Estimates, from a fitted model

For each compound: ML-estimated fundamental band gap [eV]; ML-estimated Debye temperature [K]; ML-estimated linear thermal expansivity [10⁻⁶/K]
IMnSe₅Zn₇: 2.35 224 11.6
Ca₀.₉₇C₀.₀₃I₂: 5.82 138 28.0
GeAsPd: 0.73 296 12.0
Ba0.75Sr0.25S: 3.73 253 14.0
RbB₃P₂S₁₀: 3.45 240 21.2
P₀.₃Sb₁.₇Se₂.₇₃S₀.₂₇: 1.30 173 19.5
Ba2ZnSe4: 1.84 199 16.1
Cd₂GeSe₄: 1.83 193 9.0
lutetium holmium vanadium oxide Lu₀.₄₉Ho₀.₅₁VO₄ (I4₁/amd): 3.66 409 4.6
GePTe3: 0.69 184 14.4
lanthanum iridium yttrium sulfide La₀.₈₅Ir₀.₁₅Y₃S₆: 1.97 313 12.0
Rb₄PbI₅.₉₄Cl₀.₀₆: 3.23 104 38.7
potassium indium oxide KInO₂ (C2/c): 3.64 406 14.1
zinc telluride ZnTe₉: 0.66 155 19.8
cadmium manganese iodide Cd₀.₇₅Mn₀.₂₅I₂: 3.34 122 24.1
Sr₂Ni₀.₇₄Mg₀.₂₆WO₆: 3.20 428 10.6